Surrogate-model predictions

HfO2 in Pca21, Mo on Hf's site next to interstitial O
functional: ML-HSE06 hybrid DFT
Eb (positive if bound) for (Mo_Hf–O_i)′′′′′′′′ formed from Mo_Hf′′′′′′ + O_i′′: -0.22 eV